# ML estimates for materials that may not exist (not first-principles results)

Crystal	Space group	Theory	Shear modulus [GPa]
hexagonal Rb5Tl9	P-62m, #189	ML-r2SCAN	6.6
orthorhombic Y7ScBiF27	Cmm2, #35	ML-r2SCAN	44.8
tetragonal Pt12ZnIn3	P4/mmm, #123	ML-r2SCAN	67
tetragonal KIr4Al2Ge2	P4/mmm, #123	ML-r2SCAN	45.1
tetragonal Ta3Si2B4Os10Pd	P4/mbm, #127	ML-r2SCAN	167
hexagonal LaRhPdIn	P-6m2, #187	ML-r2SCAN	29.8
hexagonal LaScAl6	P-6m2, #187	ML-r2SCAN	44.2
Li8Zr3Tl4Zn3NiF40	P-1	ML-r2SCAN	27.6
triclinic RbNa5Be8O11	P-1, #2	ML-r2SCAN	40.6
tetragonal U2TcN2	I4/mmm, #139	ML-r2SCAN	77
tetragonal Li2W(PO4)2	P4/mmm, #123	ML-HSE06	43.6
orthorhombic Sc2NiN3	Immm, #71	ML-r2SCAN	132